ML estimates for possibly hypothetical materials (not first-principles results).

formula	symmetry	case	method	remark	result
ordered Mg0.75Zn0.25Te	P-43m	interstitial Zn (Zn_i) diffusion, ion charge: 1, path: the easiest	ML-HSE06 on a learned potential's paths	-	migration energy barrier 0.7 eV
SmRbO2	P6_3/mmc	-	ML-HSE06 hybrid DFT	4f levels left out	estimated VBM–CBM gap 5.0 eV
BaSb6O20P4	P-1	Te_Sb	ML-HSE06 hybrid DFT	further charges may be stable	(+/0) CTL above the VBM 2.9 eV
Pr3Al8Si2Ni3C6	P-6m2	-	ML-r2SCAN meta-GGA	-	ωp 3.0 eV
a-Se-Si-Sb-Te (23 at.% Si, 18 at.% Sb and 16 at.% Te, balance Se)	-	-	an ML model of a learned potential	-	density 4.1 g cm⁻³
Th2FeN3	Immm	-	ML-r2SCAN meta-GGA	-	shear modulus μ 105 GPa
I4/mmm Ca4Bi2O(001) on Pna21 CdP2(100), fit 2	-	-	ML-r²SCAN+rVV10	this method failed a lab check	ideal work of separation (W_sep) 0.6 J/m²
Li3As	P63/mmc	-	ML-r2SCAN meta-GGA	-	shear modulus μ 32 GPa
Ba6Mn5O15	R32	-	ML-r²SCAN+U and HSE06	-	ion-clamped dielectric constant 4.5
ZrSr3O5	P-4n2	-	ML-r2SCAN meta-GGA	-	lattice contribution to the thermal conductivity at room temperature (directional average, single isotope per element, r2SCAN + BTE) 1.8 W/m-K
NbAu2(10-10)/CaAgP(10-10)	-	-	ML-r²SCAN+rVV10	this method failed a lab check	ideal work of separation (W_sep) 3.1 J/m²
BrO2SbF6	P2/c	-	ML-r²SCAN+rVV10	-	ΔHf -1.6 eV atom⁻¹